# Approximate values from a learned model for materials that may not exist (not first-principles results)

crystal  method  remark  electron barrier [eV]
1L molybdenum diselenide/lead (100) interface  ML-r²SCAN+rVV10 with HSE06 band edges  this method failed a lab check  0.5
monolayer ZrSe2 on In(001)  ML-r²SCAN+rVV10 with HSE06 band edges  this method failed a lab check  0.2
1L MoSi2N4/silver (111) interface  ML-r²SCAN+rVV10 with HSE06 band edges  this method failed a lab check  0.1
1L palladium diselenide/zinc (10-10) interface  ML-r²SCAN+rVV10 with HSE06 band edges  this method failed a lab check  0.8
monolayer HfSe2 on IrTe2  ML-r²SCAN+rVV10 with HSE06 band edges  this method failed a lab check  0.3
1L MoSSe (S side down)/gold (111) interface  ML-r²SCAN+rVV10 with HSE06 band edges  this method failed a lab check  0.4
1L tin monoxide/palladium (100) interface  ML-r²SCAN+rVV10 with HSE06 band edges  this method failed a lab check  2.1
1L MoSSe (Se side down)/hafnium ditelluride interface  ML-r²SCAN+rVV10 with HSE06 band edges  this method failed a lab check  1.2
1L phosphorene/arsenic (0001) interface  ML-r²SCAN+rVV10 with HSE06 band edges  this method failed a lab check  0.6
1L bismuth oxychloride/zirconium silicon selenide interface  ML-r²SCAN+rVV10 with HSE06 band edges  this method failed a lab check  0.2
1L tungsten disulfide/AuIn2 (111) interface  ML-r²SCAN+rVV10 with HSE06 band edges  this method failed a lab check  0.6
1L MoSSe (Se side down)/Ta2Se interface  ML-r²SCAN+rVV10 with HSE06 band edges  this method failed a lab check  0.4
monolayer WSe2 on VN(100)  ML-r²SCAN+rVV10 with HSE06 band edges  this method failed a lab check  0.4
1L zirconium triselenide/Td-MoTe2 interface  ML-r²SCAN+rVV10 with HSE06 band edges  this method failed a lab check  0.4
monolayer SnS2 on Al(110)  ML-r²SCAN+rVV10 with HSE06 band edges  this method failed a lab check  0.9
1L hafnium diselenide/gold (111) interface  ML-r²SCAN+rVV10 with HSE06 band edges  this method failed a lab check  0.2
1L hafnium diselenide/gallium (010) interface  ML-r²SCAN+rVV10 with HSE06 band edges  this method failed a lab check  0.2
1L MoSSe (Se side down)/vanadium ditelluride interface  ML-r²SCAN+rVV10 with HSE06 band edges  this method failed a lab check  1.2
1L WSi2N4/titanium carbide (100) interface  ML-r²SCAN+rVV10 with HSE06 band edges  this method failed a lab check  1.4
1L antimonene/iridium oxide (110) interface  ML-r²SCAN+rVV10 with HSE06 band edges  this method failed a lab check  0.8
1L platinum disulfide/titanium ditelluride interface  ML-r²SCAN+rVV10 with HSE06 band edges  this method failed a lab check  0.8
1L gallium(II) sulfide/PdBi2 interface  ML-r²SCAN+rVV10 with HSE06 band edges  this method failed a lab check  0.4
1L bismuth selenide/aluminum (110) interface  ML-r²SCAN+rVV10 with HSE06 band edges  this method failed a lab check  -0.8
1L hafnium disulfide/indium (101) interface  ML-r²SCAN+rVV10 with HSE06 band edges  this method failed a lab check  0.2
1L MoSi2N4/titanium carbide (100) interface  ML-r²SCAN+rVV10 with HSE06 band edges  this method failed a lab check  0.8
1L tungsten disulfide/iridium (100) interface  ML-r²SCAN+rVV10 with HSE06 band edges  this method failed a lab check  0.9
1L hafnium disulfide/titanium diselenide interface  ML-r²SCAN+rVV10 with HSE06 band edges  this method failed a lab check  0.6
1L molybdenum diselenide/copper (100) interface  ML-r²SCAN+rVV10 with HSE06 band edges  this method failed a lab check  0.7
1L h-BN/nickel disilicide (111) interface  ML-r²SCAN+rVV10 with HSE06 band edges  this method failed a lab check  3.2
monolayer MoTe2 on Pb(111)  ML-r²SCAN+rVV10 with HSE06 band edges  this method failed a lab check  0.4
1L phosphorene/Ti3C2Cl2 interface  ML-r²SCAN+rVV10 with HSE06 band edges  this method failed a lab check  0.7
1L molybdenum disulfide/iridium oxide (110) interface  ML-r²SCAN+rVV10 with HSE06 band edges  this method failed a lab check  1.2